Values estimated by a neural network for real and hypothetical materials (not calculations):

Calculations on Pm-3m KMgF3 (110) covered by Fd-3m Ge (110) with ML-r2SCAN+rVV10 with HSE06 band edges yield a valence band offset of Ge with respect to KMgF3 of 6.71 eV.

Calculations on the (111) surface of Ho3Ni6Al2 in Im-3m with ML-DFT (r2SCAN) yield a workfunction of 3.44 eV.

Calculations on Cmc2_1 Si2N2O (110) covered by Fm-3m CaSe (100) with ML-r2SCAN+rVV10 with HSE06 band edges yield a valence band offset of CaSe with respect to Si2N2O of 1.39 eV.

Calculations on I4/mcm W2B (101) grown on Pn-3m Cu2O (110) with ML-r2SCAN+rVV10 (remark: this method failed a lab check) yield a separation work of 3.66 J/m².

Calculations on Nd2TiIrPt3O13 in Pmma with ML-DFT (r2SCAN) yield a shear modulus G of 82 GPa.

Calculations on amorphous Te0.44Se0.36Sb0.12Si0.08 with ML-r2SCAN+rVV10 (remark: a learned potential made the glass) yield a formation energy per atom of -0.07 eV/atom.

Calculations on Sr2LuTaO6 in I4/m with ML-DFT (r2SCAN) yield a heat of formation of -3.48 eV/atom.

With ML-DFT (r2SCAN), we obtain for a cobalt sulfoantimonide(2 1 0) slab in Pmn2_1, No. 31 a surface energy γ of 0.89 J/m².

Calculations on a neutral vacancy on the O sublattice in CaAgSb2As2O12 in P-1, No. 2 (oxygen-rich environment) with ML-DFT (r2SCAN) yield an energy of formation of 1.49 eV.

With ML-r2SCAN+rVV10, we obtain for amorphous Se0.55Pb0.19Ge0.17As0.09 (remark: a learned potential made the glass) a density (d) of 5.28 g/cm^3.

Calculations on Ge32H22Zn2N6O14 in P-1 with ML-r2SCAN+rVV10 yield a K_0 of 22.2 GPa.

With ML-DFT (r2SCAN), we obtain for Sc4Ag3Ga in R-3m, No. 166 a predicted band gap of 0.00 eV.

With ML-HSE06+D3, we obtain for CuGaTeSe in I2_12_12_1, No. 24 (remark: without LO-TO splitting) a maximum zone-center phonon frequency (no LO-TO splitting) of 236 cm-1.

Calculations on Sc2W2C3Bi in R-3m, No. 166 with ML-DFT (r2SCAN) yield a shear modulus G of 85 GPa.

Calculations on the junction between Ge and Hg0.0625Zn0.9375S0.5625Te0.4375, coherently strained to (110)-oriented Ge with ML-HSE06 with spin–orbit coupling (remark: this method failed a lab check) yield a conduction band offset of Hg0.0625Zn0.9375S0.5625Te0.4375 with respect to Ge of 0.24 eV.

With an ML model of a dielectric-dependent hybrid with spin–orbit coupling, we obtain for the junction between NaSb0.25Nb0.75O3 and KTaO3, coherently strained to (001)-oriented AgNbO3 (remark: this method failed a lab check) a conduction band offset of KTaO3 with respect to NaNb0.75Sb0.25O3 of 0.17 eV.